# A fitted model's guesses for known or invented materials (not first-principles results)

ML-r²SCAN run on Hf3Li [Cmcm] finished: modulus of rigidity = 41 GPa
ML-r²SCAN run on La2ScZn2Ni2B2P4 [Pbcm] finished: modulus of rigidity = 67 GPa
ML-r²SCAN run on Pd5ZnAl6 [P2/m] finished: modulus of rigidity = 56 GPa
ML-r²SCAN run on K3Tl2AcO6 [C2/m] finished: modulus of rigidity = 32 GPa